- DySb2ScSe6 (P21/m): ML-r2SCAN+rVV10 (remark: 4f levels left out) predicted band gap 0.94 eV